Estimates from a network trained on simulations for materials that may not exist (not calculations)

Al<sub>0.7</sub>Si<sub>0.3</sub>O<sub>1.65</sub> glass by ML-r2SCAN+rVV10 (remark: a learned potential made the glass) => Young's modulus 122 GPa
amorphous Mg50Al35B15 oxide by ML-r2SCAN+rVV10 (remark: a learned potential made the glass) => Young's modulus 118 GPa
amorphous Hf87Ba10Nb3 oxide by ML-r2SCAN+rVV10 (remark: a learned potential made the glass) => Young's modulus 127 GPa
Ti<sub>0.41</sub>Ge<sub>0.07</sub>Se<sub>0.52</sub> glass by ML-r2SCAN+rVV10 (remark: a learned potential made the glass) => Young's modulus 58 GPa
amorphous In33Si24Se43 by ML-r2SCAN+rVV10 (remark: a learned potential made the glass) => Young's modulus 36 GPa
Te<sub>0.72</sub>Y<sub>0.15</sub>Ti<sub>0.13</sub>O<sub>1.925</sub> glass by ML-r2SCAN+rVV10 (remark: a learned potential made the glass) => Young's modulus 52 GPa
HfYBO<sub>x</sub>N<sub>y</sub> glass (Hf:Y:B = 42:31:27, O:N = 56:44) by ML-r2SCAN+rVV10 (remark: a learned potential made the glass) => Young's modulus 123 GPa
glassy Fe<sub>0.46</sub>Sc<sub>0.2</sub>Co<sub>0.2</sub>Hf<sub>0.14</sub> by ML-DFT (r2SCAN) (remark: a learned potential made the glass; the modulus is about 15% above a fully relaxed glass's) => Young's modulus 101 GPa
As<sub>0.33</sub>Sb<sub>0.1</sub>Se<sub>0.31</sub>S<sub>0.26</sub> glass by ML-r2SCAN+rVV10 (remark: a learned potential made the glass) => Young's modulus 16 GPa
Zr<sub>0.26</sub>Sb<sub>0.16</sub>Te<sub>0.31</sub>Se<sub>0.27</sub> glass by ML-r2SCAN+rVV10 (remark: a learned potential made the glass) => Young's modulus 32 GPa
Hf<sub>0.67</sub>Lu<sub>0.22</sub>Ge<sub>0.11</sub>O<sub>1.89</sub> glass by ML-r2SCAN+rVV10 (remark: a learned potential made the glass) => Young's modulus 133 GPa
Si–B glass (43 at.% Si and 57 at.% B, ρ = 2.279 g/cm³) by ML-r2SCAN+rVV10 (remark: a learned potential made the glass) => Young's modulus 164 GPa
B-C-H-N glass (15 at.% C, 13 at.% H and 6 at.% N, balance B, ρ = 2.025 g/cm³) by ML-r2SCAN+rVV10 (remark: a learned potential made the glass) => Young's modulus 225 GPa
amorphous Si88N12 oxynitride with 50% N by ML-r2SCAN+rVV10 (remark: a learned potential made the glass) => Young's modulus 170 GPa
In<sub>0.29</sub>Sn<sub>0.28</sub>Zn<sub>0.25</sub>Si<sub>0.18</sub>O<sub>1.605</sub> glass by ML-r2SCAN+rVV10 (remark: a learned potential made the glass) => Young's modulus 102 GPa
Ge<sub>0.22</sub>Si<sub>0.05</sub>Te<sub>0.5</sub>Se<sub>0.23</sub> glass by ML-r2SCAN+rVV10 (remark: a learned potential made the glass) => Young's modulus 18 GPa
H-N glass (43 at.% N, balance H, ρ = 1.831 g/cm³) by ML-r2SCAN+rVV10 (remark: a learned potential made the glass) => Young's modulus 66 GPa
Ge<sub>0.49</sub>Si<sub>0.3</sub>Se<sub>0.21</sub> glass by ML-r2SCAN+rVV10 (remark: a learned potential made the glass) => Young's modulus 73 GPa
amorphous Fe47B25P23Ga5 by ML-DFT (r2SCAN) (remark: a learned potential made the glass; the modulus is about 15% above a fully relaxed glass's) => Young's modulus 167 GPa
B<sub>0.65</sub>N<sub>0.35</sub> glass (ρ = 2.943 g/cm³) by ML-r2SCAN+rVV10 (remark: a learned potential made the glass) => Young's modulus 510 GPa
Si<sub>0.47</sub>Hf<sub>0.33</sub>Ti<sub>0.2</sub>O<sub>2</sub> glass by ML-r2SCAN+rVV10 (remark: a learned potential made the glass) => Young's modulus 88 GPa
amorphous Zr57Co23Ca20 oxynitride with 10% N by ML-r2SCAN+rVV10 (remark: a learned potential made the glass) => Young's modulus 116 GPa
amorphous Ge44Sb5Se51 by ML-r2SCAN+rVV10 (remark: a learned potential made the glass) => Young's modulus 28 GPa
amorphous Ge41Zn37W22 oxide by ML-r2SCAN+rVV10 (remark: a learned potential made the glass) => Young's modulus 57 GPa